Surrogate-model predictions

crystal & method & remark & result \\
\hline
cubic LaMg(110)/hexagonal Ti2GaC(0001) stack & estimated r2SCAN+rVV10 & - & work of interfacial separation 2.66 J/m^2 \\
cubic NiAl(111)/α-Al(110) stack & estimated r2SCAN+rVV10 & - & work of interfacial separation 3.62 J/m^2 \\
Pnma ZrGe(010) on I41/amd TiO2(101) & estimated r2SCAN+rVV10 & this method failed a lab check: work of separation & work of interfacial separation 1.6 J/m^2 \\
Tl(0001) deposited on HfO2(100) (polar orthorhombic hafnia structure) & estimated r2SCAN+rVV10 & this method failed a lab check: a work of adhesion's change between two substrates & work of separation (WoS) 0.54 J/m^2 \\
orthorhombic Pt2Ge3(100)/cubic Rb2PbCl6(111) stack & estimated r2SCAN+rVV10 & this method failed a lab check: work of separation & work of interfacial separation 1.68 J/m^2 \\
Sr(001) deposited on ReB2(11−20) (rhenium diboride type) & estimated r2SCAN+rVV10 & this method has passed no lab check, and failed one on pairs that react & work of separation (WoS) 2.33 J/m^2 \\
P2/c InTaO4(110) on P41212 SiO2(001) & estimated r2SCAN+rVV10 & - & work of interfacial separation 2.2 J/m^2 \\
fcc Cu(100)/cubic ScPtSb(100) stack & estimated r2SCAN+rVV10 & this method failed a lab check: work of separation & work of interfacial separation 2.1 J/m^2 \\
monoclinic Pt3Si(11-1)/hexagonal MnAs(10-10) stack & estimated r2SCAN+rVV10 & - & work of interfacial separation 2.29 J/m^2 \\
rhombohedral Sb(0001)/tetragonal Cs2HgO2(101) stack & estimated r2SCAN+rVV10 & this method failed a lab check: work of separation & work of interfacial separation 0.22 J/m^2 \\
rhombohedral RbErS2(0001)/tetragonal CdSnP2(110) stack & estimated r2SCAN+rVV10 & - & work of interfacial separation 0.24 J/m^2 \\
Pm-3m HoHg(111) on I4/mmm VNi3(112) & estimated r2SCAN+rVV10 & - & work of interfacial separation 3.23 J/m^2 \\
cubic YPt3(110)/cubic FeNi3(110) stack & estimated r2SCAN+rVV10 & - & work of interfacial separation 3.96 J/m^2 \\
R-3m Ti8C5(01-12) on Fm-3m La(100) & estimated r2SCAN+rVV10 & - & work of interfacial separation 1.99 J/m^2 \\
tetragonal Zr2Si(001)/tetragonal NbTe4(100) stack & estimated r2SCAN+rVV10 & - & work of interfacial separation 2.89 J/m^2 \\
hexagonal Nb2GaC(0001)/orthorhombic HfTe5(021) stack & estimated r2SCAN+rVV10 & - & work of interfacial separation 2.42 J/m^2 \\
fcc Au(110)/hexagonal ZnS(10-10) stack & estimated r2SCAN+rVV10 & this method failed a lab check: work of separation & work of interfacial separation 1.02 J/m^2 \\
C2/m Nb6C5(11-1) on Pm-3m PrCd(111) & estimated r2SCAN+rVV10 & - & work of interfacial separation 2.94 J/m^2 \\
R-3m Tl2O(0001) on P-3m1 Ba5Nb4O15(0001) & estimated r2SCAN+rVV10 & - & work of interfacial separation 0.46 J/m^2 \\
Ba(110) on LaAlO3(10−10) (rhombohedral perovskite structure) & estimated r2SCAN+rVV10 & this method failed a lab check: a work of adhesion's change between two substrates & work of separation (WoS) 0.93 J/m^2 \\
cubic Co2MnSi(111)/tetragonal MgSiAs2(110) stack & estimated r2SCAN+rVV10 & this method failed a lab check: work of separation & work of interfacial separation 2.79 J/m^2 \\
Pm-3m AuZn(100) on I4/mcm CoSn2(110) & estimated r2SCAN+rVV10 & - & work of interfacial separation 2.25 J/m^2 \\
tetragonal InBi(001)/cubic MgPd(110) stack & estimated r2SCAN+rVV10 & - & work of interfacial separation 1.04 J/m^2 \\
α-Ga(100)/orthorhombic PtSi(100) stack & estimated r2SCAN+rVV10 & - & work of interfacial separation 1.99 J/m^2 \\